Estimated by a model fitted to DFT

crystal	case	theory	remark	result
monoclinic HfO2	Nb on Hf's site next to interstitial Mn	ML-estimated HSE06	shallow levels aren't counted	transition level below conduction band (+5/+4) 4.52 eV
silicon	Pt_Si-Mn_i pair	ML-HSE06	shallow levels aren't counted	energy of the +2/+1 transition below the conduction band bottom 1.1 eV